Estimates from a network trained on simulations for materials that may not exist (not calculations)

C2/m Ga2O3(100) on I4/mmm Ba2ZnN2(101), fit 2 by ML-r2SCAN+rVV10 with HSE06 band edges -> barrier height for holes going from Ga2O3 to Ba2ZnN2 -3.82 eV